Estimates, from a fitted model

# ML-estimated compression modulus [GPa]; ML-estimated Debye temperature [K]; ML-estimated room-temperature thermal conductivity [W/(m K)]
Ga₀.₅₅Fe₁.₄₅O₃ 210, 581, 8.5
Pr₄Hf₄Ta₂Co₂O₂₁ 160, 414, 1.87
ZrN₂ 280, 712, 27.1
BiGe₄K [#88] 38, 188, 7.0
MnCu₃O₆ 90, 371, 3.66
Na₄Be₉Sb₉ [#12] 41, 251, 4.12
CuFeO₄V 120, 435, 2.73
KAlSi₃S₈ 24, 285, 1.25